Wherever a method is named below, the value is a machine-learned estimate of what it would give, not a calculation or measurement. Some random noise has been added.

Q: What is the ML-DFT-HSE06 interstitial-to-cluster binding energy for the complex formed when a single Co interstitial joins the Be4V complex in Si-I (remark: all defects neutral)? A: 1.37 eV.
At the ML-DFT-r2SCAN level, the bulk-to-interface transfer energy (dopant energy at the best interface site minus that in the semiconductor) for one Ge atom in place of a host Si atom at the buried interface of ZrW2-covered Si (001) (remark: an idealized interface) is about -0.20 eV.
The ML-r²SCAN+rVV10 data give the relaxed separation energy per unit area for Pd (111) on Ti-terminated TiB2 (0001) with 7.2 atoms/nm² of Mn trapped beneath the film (remark: this method has passed no lab check, and failed one on pairs that react) as 5.2 J m⁻².
For the interstitial-to-cluster binding energy for the SnV complex in Ge after capturing the Mn interstitial (remark: all defects neutral), the ML-DFT-HSE06 value is 3.12 eV.
